Estimates, from a fitted model

For each compound: ML-estimated enthalpy of formation [eV/atom]; ML-estimated Debye temperature [K]
YbSi2 | -0.55 355
Cs0.8Rb0.2BF4 | -3.2 182
InCl3 | -1.4 166
FePt2Si | -0.51 260
Sr2GeTiO6 | -3.0 553
KPb2F5 | -2.5 205
NbGaPd2 | -0.50 197
Eu0.89Ba0.11O | -3.1 332